Within ML-r²SCAN, melt-quenched amorphous Ta<sub>87</sub>Si<sub>13</sub> (remark: a learned potential made the glass) is found to have an avg. bond length of 2.956 Å.
Co4O3 (I41/amd) was studied in ML-r²SCAN, where its DOS effective mass m*<sub>DOS</sub> (holes) equals 7.4 m_e.
monoclinic Fe<sub>2</sub>Pt<sub>2</sub>Ca<sub>3</sub> (C2/m) was studied in ML-r²SCAN, where its lateral contraction ratio ν equals 0.312.
rhombohedral Ba<sub>2</sub>SrUO<sub>6</sub> (R-3) was studied in ML-r²SCAN, where its effective hole mass along the crystallographic c axis equals 3.1 m_e.